# Estimates from a network trained on simulations for materials that may not exist (not simulated directly)

[ML-DFT-r2SCAN] TlCeSe2 (thallium cerium selenide) (R-3m), temperature: 300 K: κL (isotopically pure) = 1.41 W/(m K)
[ML-DFT-r2SCAN] CaCd2O3 (calcium cadmium oxide) (P-3m1), temperature: 300 K: κL (isotopically pure) = 7.9 W/(m K)
[ML-DFT-r2SCAN] Sr8ScBi3O17 (strontium scandium bismuth oxide) (P-1): average lattice thermal conductivity κL at 300 K without isotope scattering (Boltzmann transport equation, r2SCAN) = 1.91 W/(m K)
[ML-DFT-r2SCAN] VRhGe (vanadium rhodium germanide) (F-43m), temperature: 300 K: κL (isotopically pure) = 31.2 W/(m K)
[ML-DFT-r2SCAN] Mg3BeTe4 (P-43m): average lattice thermal conductivity κL at 300 K without isotope scattering (Boltzmann transport equation, r2SCAN) = 14.0 W/(m K)
[ML-DFT-r2SCAN] Ca2SeS (R-3m): average lattice thermal conductivity κL at 300 K without isotope scattering (Boltzmann transport equation, r2SCAN) = 10.2 W/(m K)
[ML-DFT-r2SCAN] Nd3TaO7 (neodymium tantalum oxide) (Cmcm): average lattice thermal conductivity κL at 300 K without isotope scattering (Boltzmann transport equation, r2SCAN) = 2.50 W/(m K)
[ML-r2SCAN+rVV10] Be2In2Se3S2 (P-3m1), temperature: 300 K: κL (isotopically pure) = 7.2 W/(m K)
[ML-DFT-r2SCAN] BaRaSrHf2O7 (C2/m), at 300 K: κL (isotopically pure) = 2.48 W/(m K)
[ML-DFT-r2SCAN] CdTm2O4 (cadmium thulium oxide) (Pnma), temperature: 300 K: κL (isotopically pure) = 2.31 W/(m K)
[ML-DFT-r2SCAN] RaLu2O4 (radium lutetium oxide) (P63): average lattice thermal conductivity κL at 300 K without isotope scattering (Boltzmann transport equation, r2SCAN) = 2.77 W/(m K)
[ML-DFT-r2SCAN] K2CuVSe4 (Pna21), at 300 K: κL (isotopically pure) = 0.42 W/(m K)